However they are worded, all statements below give machine-learned estimates of the named method's results, not calculations or measurements. Some random noise has been added.

Q: What is the ML-predicted r²SCAN+rVV10 work of separation (relaxed, with the impurity staying on whichever surface gives the lower energy) for the Ag(001)/PtCoO2(01-12) (delafossite structure) interface with O at 1/3 monolayer coverage (remark: this method has passed no lab check, and failed one on pairs that react)? A: 1.8 J/m^2.
The ML-predicted r2SCAN interfacial segregation energy for an interface between Nb6C5 and Si(111) containing B on the Si sublattice (remark: an idealized interface) is about -0.75 eV.
According to ML-predicted HSE06, the association energy (neutral pair from neutral constituents, positive if bound) for a B_Si-Br_O pair in zircon-type ZrSiO₄ equals 6.75 eV.
For the dopant segregation energy (positive if the dopant prefers the semiconductor interior to every interface site) of the Na_i defect at the interface of ZrGe (FeB type) on SiGe(001) (remark: an idealized interface), ML-predicted r2SCAN yields -1.82 eV.
If you need the interfacial work of separation (both surfaces relaxed, impurity retained by the one that binds it more strongly) for Ta2O5(110) (B-type pentoxide structure) covered first with C at a coverage of 0.75 ML and then with Ir(111) (remark: this method failed a lab check: a work of adhesion's change between two substrates), ML-predicted r²SCAN+rVV10 gives 0.8 J/m^2.
For the tin-vacancy pair (Sn_Si–Vac_Si) in zinc-blende SiGe (F-43m, an ordered alloy), the E_bind for neutral pair from neutral constituents (positive means attraction) expected from ML-predicted HSE06 is 0.5 eV.
With ML-predicted r2SCAN, the interfacial work of separation (both surfaces relaxed, impurity retained by the one that binds it more strongly) for the Pd(001)/PbF2(111) (fluorite structure) junction incorporating 1.3e15 atoms/cm² of B (remark: not checked against measurements) is 0.5 J/m^2.
With the ML-predicted r²SCAN+rVV10 functional, the relaxed film-substrate work of separation for Zn(0001)/NbB(111) (CrB structure) with an amount of O equivalent to 1/3 ML between film and substrate (remark: this method has passed no lab check, and failed one on pairs that react) works out to about 1.1 J/m^2.
The ML-predicted HSE06 value of the sequential binding energy (energy with which the preformed neutral cluster holds one further neutral interstitial) for a single Co interstitial trapped by a complex of one vacancy and three B on adjoining lattice sites in Si-I is 2.7 eV.
With the ML-predicted r2SCAN functional, the work of separation (relaxed, with the impurity staying on whichever surface gives the lower energy) for Pb(001) on LiNbO3(11-20) (lithium niobate structure) with O at 3/4 monolayer coverage trapped beneath the film (remark: not checked against measurements) works out to 1.0 J/m^2.
In the ML-predicted r²SCAN+rVV10 description of TiN(001) in contact with ZrO2(100) (polar orthorhombic hafnia structure) across an interface containing F at a coverage of 0.12 ML (remark: this method failed a lab check: a work of adhesion's change between two substrates), the relaxed separation energy per unit area is 2.1 J/m^2.
Estimated separation energy per unit area (after relaxation, impurity kept on the side that minimizes the energy) for a layer of Pt3Sn(111) on a substrate of CaF2(111) (fluorite structure) with 0.67 ML of S sandwiched between them (remark: not checked against measurements) (ML-predicted r2SCAN): 0.0 J/m^2.
Next is the B(Si)–Scᵢ complex in diamond cubic Si, where ML-predicted HSE06 puts the binding energy (positive if they attract) (between neutral defects) at about 1.5 eV.
